LaPd5 on AlP(110) was studied in ML-r2SCAN meta-GGA, where its interfacial energy equals 0.1 J m-2. chromium monoboride on cadmium selenide (000-1) was studied in ML-r2SCAN meta-GGA, where its interfacial energy equals 2.1 J m-2. Within ML-r2SCAN meta-GGA, CoGa₃ on zinc sulfide (001) is found to have an interfacial energy of 0.8 J m-2. NiAl on ZnSe(110) was studied in ML-r2SCAN meta-GGA, where its interfacial energy equals 1.3 J m-2. VRh on AlGaAs₂(110) was studied in ML-r2SCAN meta-GGA, where its interfacial energy equals 0.5 J m-2. palladium diantimonide on silicon(111) was studied in ML-r2SCAN meta-GGA, where its interfacial energy equals 0.6 J m-2. RhSn on InGaP₂(110) was studied in ML-r2SCAN meta-GGA, where its interfacial energy equals 0.7 J m-2. Within ML-r2SCAN meta-GGA, LaRh₂ on AlGaAs₂(110) is found to have an interfacial energy of -0.1 J m-2. iridium on cadmium sulfide (000-1) was studied in ML-r2SCAN meta-GGA, where its interfacial energy equals 1.5 J m-2. Within ML-r2SCAN meta-GGA, ScCu₂Ga on SiGe(100) is found to have an interfacial energy of 0.2 J m-2. Within ML-r2SCAN meta-GGA, LaSn3 on SiGe(001) is found to have an interfacial energy of 0.4 J m-2. Within ML-r2SCAN meta-GGA, dinickel germanide on boron arsenide (001) is found to have an interfacial energy of 1.0 J m-2. Hf2Ni on AlAs(110) was studied in ML-r2SCAN meta-GGA, where its interfacial energy equals 0.4 J m-2. Within ML-r2SCAN meta-GGA, niobium on boron phosphide (001) is found to have an interfacial energy of 0.6 J m-2. Within ML-r2SCAN meta-GGA, AuCu₃ on silicon(110) is found to have an interfacial energy of 0.8 J m-2. Within ML-r2SCAN meta-GGA, RhAs on F-terminated diamond(001) is found to have an interfacial energy of -3.1 J m-2. Hf₂Ga₃ on silicon(100), with segregated Ir was studied in ML-r2SCAN meta-GGA, where its interfacial energy equals 0.5 J m-2. ZrZn on 6H-SiC(0001) was studied in ML-r2SCAN meta-GGA, where its interfacial energy equals 1.6 J m-2. Within ML-r2SCAN meta-GGA, Sc₃RuC₄ on silicon(111), with segregated Se is found to have an interfacial energy of 0.0 J m-2. Within ML-r2SCAN meta-GGA, BeCu on zinc oxide (000-1) is found to have an interfacial energy of -2.6 J m-2. hafnium carbide on Ga₂AsSb(110) was studied in ML-r2SCAN meta-GGA, where its interfacial energy equals 0.8 J m-2. LaRu₂ on 6H-SiC(000-1) was studied in ML-r2SCAN meta-GGA, where its interfacial energy equals 0.6 J m-2. gadolinium monosilicide on AlGaN₂(0001) was studied in ML-r2SCAN meta-GGA, where its interfacial energy equals 0.6 J m-2. Within ML-r2SCAN meta-GGA, ZrNi on InAlP₂(001) is found to have an interfacial energy of -0.6 J m-2.